{"formula": "Hf2Pd3Ir", "sg": "P6_3/mmc, no. 194", "xc": "ML-r2SCAN meta-GGA", "plasma frequency ωp [eV]": 3.14}
{"formula": "ScPtCu", "sg": "P-62m", "xc": "ML-r2SCAN meta-GGA", "plasma frequency ωp [eV]": 3.82}
{"formula": "CuIn2Te4", "sg": "C2/m, no. 12", "xc": "ML-r2SCAN+rVV10", "plasma frequency ωp [eV]": 2.72}
{"formula": "Ti4Mn2InSn", "sg": "P-4m2", "xc": "ML-r2SCAN meta-GGA", "plasma frequency ωp [eV]": 2.61}
{"formula": "TiVFe2", "sg": "Fm-3m, no. 225", "xc": "ML-r2SCAN meta-GGA", "plasma frequency ωp [eV]": 4.94}
{"formula": "In5Y2", "sg": "C2/m, no. 12", "xc": "ML-r2SCAN meta-GGA", "plasma frequency ωp [eV]": 4.28}
{"formula": "SrRh4Si3", "sg": "P2_1/m, no. 11", "xc": "ML-r2SCAN, from the Fermi surface", "mean plasma energy ħω_p [eV]": 3.04}
{"formula": "BaAg4Bi", "sg": "F-43m, no. 216", "xc": "ML-r2SCAN meta-GGA", "plasma frequency ωp [eV]": 3.62}
{"formula": "MnAg7", "sg": "Fm-3m, no. 225", "xc": "ML-r2SCAN meta-GGA", "plasma frequency ωp [eV]": 6.36}
{"formula": "YU2Pt2In3", "sg": "Amm2", "xc": "ML-r2SCAN meta-GGA", "plasma frequency ωp [eV]": 2.18}
{"formula": "Ca2MgIr3Si4", "sg": "I4, no. 79", "xc": "ML-r2SCAN meta-GGA", "plasma frequency ωp [eV]": 3.81}
{"formula": "Sc5As4Te", "sg": "Immm, no. 71", "xc": "ML-r2SCAN+rVV10", "plasma frequency ωp [eV]": 3.19}